amorphous 36.1Ta₂O₅-63.9GeO₂ (mol%) by ML-DFT (r2SCAN) (remark: a learned potential made the glass) => estimated band gap including tail states 3.83 eV